{"compound": "a-Si0.8Dy0.2O1.9/Ge interface", "method": "ML-r²SCAN with hybrid band edges", "remark": "a learned potential made the glass; this method failed a lab check; 4f levels left out", "conduction band offset (Si0.8Dy0.2O1.9 relative to Ge) [eV]": 4.0}
{"compound": "amorphous Y0.8Si0.2O1.6 on monolayer MoS2", "method": "ML-r²SCAN with hybrid band edges", "remark": "a learned potential made the glass; this method failed a lab check", "conduction band offset (Y0.8Si0.2O1.6 relative to MoS2) [eV]": 3.5}
{"compound": "a-Mg0.9Hf0.1O1.1/GaN interface", "method": "ML-r²SCAN with hybrid band edges", "remark": "a learned potential made the glass; this method failed a lab check", "conduction band offset (Mg0.9Hf0.1O1.1 relative to GaN) [eV]": 1.1}
{"compound": "amorphous Te0.6Ti0.4O1.45N0.36 on monolayer WSe2", "method": "ML-r²SCAN with hybrid band edges", "remark": "a learned potential made the glass; this method failed a lab check", "conduction band offset (Te0.6Ti0.4O1.45N0.36 relative to WSe2) [eV]": -0.1}
{"compound": "a-SiO1.45N0.36/GaAs interface", "method": "ML-r²SCAN with hybrid band edges", "remark": "a learned potential made the glass; this method failed a lab check", "conduction band offset (Si1O1.45N0.36 relative to GaAs) [eV]": 3.5}
{"compound": "a-Ta0.7Y0.3O2.2/ML MoS2 interface", "method": "ML-r²SCAN with hybrid band edges", "remark": "a learned potential made the glass; this method failed a lab check", "conduction band offset (Ta0.7Y0.3O2.2 relative to MoS2) [eV]": 1.7}
{"compound": "a-B0.8Ge0.2O1.6/GaAs interface", "method": "ML-r²SCAN with hybrid band edges", "remark": "a learned potential made the glass; this method failed a lab check", "conduction band offset (B0.8Ge0.2O1.6 relative to GaAs) [eV]": 3.3}
{"compound": "a-Si0.7La0.3O1.85/ML MoS2 interface", "method": "ML-r²SCAN with hybrid band edges", "remark": "a learned potential made the glass; this method failed a lab check", "conduction band offset (Si0.7La0.3O1.85 relative to MoS2) [eV]": 3.1}
{"compound": "amorphous La0.7Y0.3O1.29N0.14 on 4H-SiC", "method": "ML-r²SCAN with hybrid band edges", "remark": "a learned potential made the glass; this method failed a lab check", "conduction band offset (La0.7Y0.3O1.29N0.14 relative to 4H-SiC) [eV]": 0.0}
{"compound": "a-In2O3/Ge interface", "method": "ML-r²SCAN with hybrid band edges", "remark": "a learned potential made the glass; this method failed a lab check", "conduction band offset (In2O3 relative to Ge) [eV]": -0.9}
{"compound": "a-Si0.8Nb0.2O1.8N0.2/GaSb interface", "method": "ML-r²SCAN with hybrid band edges", "remark": "a learned potential made the glass; this method failed a lab check", "conduction band offset (Si0.8Nb0.2O1.8N0.2 relative to GaSb) [eV]": 2.1}
{"compound": "a-Ta0.6Zr0.4O2.3/InGaSb2 interface", "method": "ML-r²SCAN with hybrid band edges", "remark": "a learned potential made the glass; this method failed a lab check", "conduction band offset (Ta0.6Zr0.4O2.3 relative to InGaSb2) [eV]": 2.2}